{"formula": "tetragonal Mg8Zn4Co3Cu3Ni6", "sg": "I4/mmm", "xc": "ML-DFT-r2SCAN", "lowest plasmon frequency [eV]": 13.2}
{"formula": "orthorhombic Y3Mg2AgPt2Ga", "sg": "Amm2", "xc": "ML-DFT-r2SCAN", "lowest plasmon frequency [eV]": 12.7}
{"formula": "Mg2NiGa", "sg": "P63/mmc", "xc": "ML-DFT-r2SCAN", "lowest plasmon frequency [eV]": 13.7}
{"formula": "trigonal Bi2Ga2Te5", "sg": "P-3m1", "xc": "ML-r²SCAN+rVV10", "lowest plasmon frequency [eV]": 15.9}